Estimates for ideal, clean interfaces

| Crystal | Method | Remark | W_sep [J/m2] |
|---|---|---|---|
| film of TmAu(111) on V6Si5(110) | ML-r2SCAN+rVV10 | - | 2.95 |
| film of Ag2BaS2(0001) on Pd3P2S8(0001) | ML-r2SCAN+rVV10 | - | 0.16 |
| film of MgBr2(0001) on Li3As(10-10) | ML-r2SCAN+rVV10 | - | 0.22 |
| film of K3AuO(110) on K2Se3(100) | ML-r2SCAN+rVV10 | - | 0.61 |
| R-3m KTbS2(10-14) on I4/mmm Bi2O2Se(103) | ML-r2SCAN+rVV10 | - | 0.85 |
| Im-3m Nb(110) on Pbcn AlTaO4(010) | ML-r2SCAN+rVV10 | this method failed a lab check: work of separation | 2.03 |
| F-43m GaP(100) on Pnma Cs2S(100) | ML-r2SCAN+rVV10 | - | 0.75 |
| film of TiW(100) [bcc (100)] on CdTe(100) | ML-r2SCAN+rVV10 | this method failed a lab check: work of separation | 2.15 |
| film of SiC2N4(110) on MgF2(110) | ML-r2SCAN+rVV10 | - | 0.57 |
| film of ZrPtGe(001) on Co2MnGa(110) | ML-r2SCAN+rVV10 | - | 3.52 |
| film of NiS(11-20) on monoclinic ZrO2(110) | ML-r2SCAN+rVV10 | this method failed a lab check: work of separation | 0.6 |
| Ga(010)–monazite-type LaPO4(010) interface | ML-r2SCAN+rVV10 | this method failed a lab check: a work of adhesion's change between two substrates | 0.51 |
| film of FePt(001) on MgGeP2(110) | ML-r2SCAN+rVV10 | this method failed a lab check: work of separation | 3.15 |
| film of PdHg(111) on CoGa3(001) | ML-r2SCAN+rVV10 | - | 2.82 |
| Ir(111)–Sr-terminated orthorhombic perovskite-type SrHfO3(101) interface | ML-r2SCAN+rVV10 | this method failed a lab check: a work of adhesion's change between two substrates | 1.09 |
| W(110)–fluorite-type PbF2(111) interface | ML-r2SCAN+rVV10 | this method failed a lab check: a work of adhesion's change between two substrates | 1.07 |
| film of BeTe(110) on Rb2Se(110) | ML-r2SCAN+rVV10 | - | 0.58 |
| Pd(001)–GeO2(101) (rutile type) interface | ML-r2SCAN+rVV10 | this method failed a lab check: a work of adhesion's change between two substrates | 1.56 |
| film of Mo5Si3(110) on fcc Co(110) | ML-r2SCAN+rVV10 | - | 4.87 |
| film of MgB2(10-10) on hexagonal MoTe2(0001) | ML-r2SCAN+rVV10 | this method failed a lab check: work of separation | 0.94 |
| film of Li3PO4(100) on Cu2CdSiS4(110) | ML-r2SCAN+rVV10 | - | 0.37 |
| film of SrMoO4(101) on Ag2BaSnSe4(001) | ML-r2SCAN+rVV10 | - | 0.37 |
| film of Ti2N(110) on NbIr3(110) | ML-r2SCAN+rVV10 | - | 5.66 |
| film of Pt2Si(101) on VIr3(111) | ML-r2SCAN+rVV10 | - | 3.41 |
| film of PtCoO2(01-12) on cubic GaN(111)B | ML-r2SCAN+rVV10 | this method failed a lab check: work of separation | 1.99 |
| Sn(100)–Al-terminated aluminium diboride-type AlB2(0001) interface | ML-r2SCAN+rVV10 | this method has passed no lab check, and failed one on pairs that react | 1.23 |
| film of NiSi(001) on TaN(11-20) [P-6m2] | ML-r2SCAN+rVV10 | - | 3.93 |
| film of MgGeN2(100) on GeAsSe(001) | ML-r2SCAN+rVV10 | - | 0.46 |
| film of ErMg(100) on Ta2B(101) | ML-r2SCAN+rVV10 | - | 3.39 |
| film of ThGe(100) on TiO(201) | ML-r2SCAN+rVV10 | - | 2.11 |
| film of cubic TaN(100) on ScPtSb(110) | ML-r2SCAN+rVV10 | this method failed a lab check: work of separation | 1.94 |
| film of Cu(100) on NiSi(001) | ML-r2SCAN+rVV10 | - | 3.2 |